{"formula": "tetragonal CuMnAs(001) on a CsCl-type NdHg(110) substrate", "xc": "ML-r2SCAN+rVV10", "remark": "this method failed a lab check", "interfacial work of separation [J m⁻²]": 2.63}
{"formula": "non-crystalline Te-Ge-Se (33 at.% Ge and 30 at.% Se, balance Te)", "xc": "ML-r2SCAN with HSE06's shift", "remark": "a learned potential made the glass; this method failed a lab check", "estimated optical band gap (Tauc) [eV]": 0.79}
{"formula": "orthorhombic CrCoF₅", "sg": "No. 20", "xc": "ML-r2SCAN+U", "E_f [eV atom⁻¹]": -2.71}
{"formula": "monoclinic Pb₄Rb₃Cs₉F₂₈", "sg": "No. 8", "xc": "ML-r2SCAN+U", "remark": "without LO-TO splitting", "top zone-centre optical mode [1/cm]": 513}